# Properties predicted by machine learning for known or invented materials (not first-principles results)

Task: estimate the ML-HSE06 result for a Sn self-interstitial in ordered Mg2Sn0.75Ge0.25 [No. 221] (remark: further charges may be stable).
Answer: (1+/0) charge transition level above the VBM 0.35 eV

Task: estimate the ML-HSE06 result for F at the S position in enargite-type Cu3PS4 (remark: further charges may be stable).
Answer: (1+/0) charge transition level above the VBM 0.88 eV

Task: estimate the ML-r²SCAN with HSE06 band edges result for N at the O position in YAsO4 [No. 141] (remark: further charges may be stable).
Answer: (1+/0) charge transition level above the VBM 1.49 eV

Task: estimate the ML-HSE06 result for As on Te's site in Al3AsTe3 [Cm] (remark: further charges may be stable).
Answer: (1+/0) charge transition level above the VBM 0.01 eV

Task: estimate the ML-r²SCAN with HSE06 band edges result for F at the Se position in BiRhSe [No. 198] (remark: further charges may be stable).
Answer: (1+/0) charge transition level above the VBM 0.69 eV

Task: estimate the ML-r²SCAN with HSE06 band edges result for an O self-interstitial in CeSO3 [No. 185] (remark: further charges may be stable).
Answer: (1+/0) charge transition level above the VBM 0.67 eV

Task: estimate the ML-HSE06 result for Sb at the Se position in Ga2Se5 [No. 58] (remark: further charges may be stable).
Answer: (1+/0) charge transition level above the VBM 0.70 eV

Task: estimate the ML-HSE06 result for Mo at the S position in NbS3 [No. 2] (remark: further charges may be stable).
Answer: (1+/0) charge transition level above the VBM 0.59 eV

Task: estimate the ML-r²SCAN+rVV10 with HSE06 band edges result for Ba on Rb's site in RbDyS2 [R-3m] (remark: further charges may be stable; 4f levels left out).
Answer: (1+/0) charge transition level above the VBM 3.12 eV

Q: What does ML-r²SCAN with HSE06 band edges give for a Ge vacancy in ZrGeO4 [No. 141] (remark: further charges may be stable)?
A: The (1+/0) charge transition level above the VBM is 2.19 eV.

Q: What does ML-r²SCAN with HSE06 band edges give for Er at the La position in scheelite LaNbO4 (remark: further charges may be stable; 4f levels left out)?
A: The (1+/0) charge transition level above the VBM is 0.75 eV.

Q: What does ML-HSE06 give for an Y-on-Ge antisite defect in Y2GeS4 [No. 12] (remark: further charges may be stable)?
A: The (1+/0) charge transition level above the VBM is 1.89 eV.

Q: What does ML-DD-RSH-CAM give for F on Ag's site in AgTiF5 [Immm] (remark: further charges may be stable)?
A: The (1+/0) charge transition level above the VBM is 2.02 eV.

Task: estimate the ML-r²SCAN with HSE06 band edges result for Cl on Se's site in Cu3NbSe2S2 [Cmm2] (remark: further charges may be stable).
Answer: (1+/0) charge transition level above the VBM 1.52 eV

Task: estimate the ML-r²SCAN with HSE06 band edges result for Cl at the S position in CaS [No. 225] (remark: further charges may be stable).
Answer: (1+/0) charge transition level above the VBM 3.39 eV

Task: estimate the ML-HSE06 result for interstitial H in MgZn4O5 [P3m1] (remark: further charges may be stable).
Answer: (1+/0) charge transition level above the VBM 2.69 eV